- SrBaMgP2 [P4_2mc], T = 300 K: ML-r2SCAN+rVV10 isochoric heat capacity 1.3 MJ/(m³ K)
- RbTl3Au4I8 [R3c]: ML-r2SCAN shifted to the HSE06 gap with spin–orbit coupling predicted onset above band gap 0.17 eV